The numbers that follow are not calculations or measurements: all are machine-learned estimates of what the specified method would give. Some random noise has been added.

Note that the ML-estimated HSE06 pair binding energy (energy of the isolated neutral defects minus that of the neutral pair) for the 1NN complex of C at a site normally held by As with the Cu_i defect in zinc-blende AlAs is 1.45 eV.
In this work, the defect-pair binding energy (all species neutral, positive for attraction) for Ca substituting for Sr and Re occupying one Sr site in adjacent positions in the tetragonal SrTiO3 lattice at the ML-estimated HSE06 level is 0.6 eV.
Within the ML-estimated r2SCAN approximation, the bulk-to-interface segregation energy for an extra Zr atom between lattice sites at the Pd/Si(110) interface (remark: an idealized interface) takes the value -3.5 eV.
The ML-estimated r2SCAN data give the dopant segregation energy for the Ag_i defect at the Nb/Si(001) interface (remark: an idealized interface) as -2.1 eV.
Q: What is the ML-estimated HSE06 binding energy (cost of moving the two defects far apart, all species neutral) for the first-neighbour pair formed by the Ga_Si substitutional defect and Ni on a host lattice site in silicon? A: 0.18 eV.
Method: ML-estimated r2SCAN; property: segregation energy per dopant atom; structure: P on a host lattice site in the interfacial region of amorphous Y2O3/Si(001) (remark: an idealized interface; a learned potential made the glass); value: -0.6 eV.
In the ML-estimated HSE06 description of the Ni_i defect added to the vacancy-centred SiV cluster in germanium, the capture energy (drop in energy on adding one neutral interstitial to the neutral cluster) is 3.27 eV.
